Estimates for ideal, clean interfaces

Within estimated r2SCAN+rVV10, P63/mmc Pt2Si3(0001) on Pmn21 AgCd2GaS4(010) (remark: this method failed a lab check: work of separation) is found to have a work of separation (WoS) of 1.34 J/m^2. Within estimated r2SCAN+rVV10, P21/m NbSe3(001) on Pm-3m LaSn3(100) is found to have a work of separation (WoS) of 1.45 J/m^2. Within estimated r2SCAN+rVV10, BAs(110) (F-43m) with a Ca3GeO(121) (Imma) overlayer is found to have a work of separation (WoS) of 0.99 J/m^2. Within estimated r2SCAN+rVV10, HfSe2(0001) (P-3m1) with a Zr(10-11) (P6_3/mmc) overlayer (remark: this method failed a lab check: work of separation) is found to have a work of separation (WoS) of 1.81 J/m^2.